Estimates, from a fitted model

Columns: ML-estimated E_g [electron volts]; ML-estimated thermal conductivity k [W/(m K)]; ML-estimated Debye temperature [K]
InBi1.9Sb0.1O4Cl is 2.4 1.57 276
Yb1.6Sc0.4O3 is 4.6 4.52 419
KMnAs0.4Sb0.6 is 0.9 3.06 218
CuLaOSe0.8Te0.2 is 2.6 1.94 269
Ga4H16N2S11 is 3.5 1.87 269
Mn(BiO3)2 (space group P42/mnm) is 1.1 3.11 344
Tl2GeS3 is 2.1 0.56 145
CuC2N2O2 is 2.3 3.13 260
Sr0.47Ba0.03TaO3 is 3.7 2.51 423
Be3Al1.8Ca0.2Si6O18 is 8.9 8.2 798
Tl2CdSnSe4 (space group I-42m) is 1.2 0.494 144
Nd3IO4 is 4.3 2.88 278
Rb2CuC2O6 is 3.0 1.87 260
Te0.9Sb0.1 is 0.50 2.45 146
K4Ir2OCl10 is 1.3 0.66 163
MnAsP is 0.30 6.2 512
NaVPbS4 is 1.5 0.80 189
Mn0.98Si0.02TeO3 is 3.5 1.64 301
Co0.92Zn0.08S (space group P63mc) is 1.0 5.2 350
NiPI0.12S2.88 is 1.6 4.58 230
Ba2Sb2Se5 is 1.3 0.66 185
Y3FeAg10P6O26 is 2.9 1.22 321
H1.9Ge0.1 (space group P63/mmc) is 10.6 2.88 183
BaLaAgSe3 (space group Cmcm) is 2.3 0.95 205
KB3O5 (space group P212121) is 7.0 3.61 450
BiI0.28Br0.72 is 0.19 0.60 108
Ba2Nb3AgO10 is 3.2 1.24 381
Cs2Na0.4Ag0.6BiF6 is 3.6 0.426 210
Ga4B4Te7H10Se2 is 2.1 2.12 178
Sm8In2Sb2Rh2S21 is 1.4 0.73 269
Dy4Te3Se4 is 1.0 1.63 195
HgGeN2 (space group Pna21) is 1.5 8.8 355